Machine-learning estimates (not simulated directly):

Ca3Cu3Sb2 (#166) by ML-HSE06 => predicted SOC-corrected band gap 0.00 eV
ClO15Rb4SrV5 (#75) by ML-r2SCAN => elastic stiffness constant C44 16.1 GPa
F3O3Rb3Te (#146) by ML-r2SCAN + spin-orbit coupling => energy separation of the spin-split valence bands 0.49 meV
B6Ba2H11Sr (#164) by ML-r2SCAN => hole DOS mass mdh 6.3 m0
GaGe8Hf3Nb2Sm (#6) by ML-r2SCAN => R(550 nm) 51.3 %
Ca2F2MnTe2 (#115), (210) facet, from the bulk band edges by ML-r2SCAN => electron affinity (EA) 2.68 eV
Mg2PtRhO6 (C2/m), (010) surface by ML-r2SCAN => half the trace of the surface stress tensor (tensile positive) 0.00 N/m
Cr7W6 (#166) by ML-r2SCAN => cohesive energy 5.35 eV/atom